Estimated by a model fitted to DFT

Task: estimate the estimated HSE06 result for an Oᵢ-Ba_Hf pair in baddeleyite-type HfO₂.
Answer: binding energy of the complex (> 0 is attractive) for neutral defects 1.6 eV

Q: What does surrogate HSE06 give for a Sn_Ga-P_Ga pair in alpha-GaN?
A: The binding energy of the complex (> 0 is attractive) for neutral defects is 0.45 eV.